Estimates, from a fitted model

# ML-estimated band gap [electron volts]; ML-estimated melting point [kelvin]; ML-estimated bulk modulus [GPa]; ML-estimated CTE [10⁻⁶/K]; ML-estimated Debye temperature [K]
KMgAs3S6 = 2.23, 761, 21.2, 22.0, 225
NaPr0.9La0.1O2 = 4.61, 1922, 83, 14.8, 383
Br4CdHg3Te2 = 2.33, 688, 20.0, 28.5, 115
SrSiSO2 = 5.01, 1477, 58, 11.6, 370
Ba2HgS7Ti2 = 1.39, 1257, 45.6, 16.7, 230
Li0.75InAg0.25Te2 = 1.27, 981, 28.3, 12.5, 170
K2NaYI6 = 3.69, 842, 12.4, 35.3, 124
Y0.85Sm0.15AgZrS4 = 1.78, 1564, 71, 8.2, 254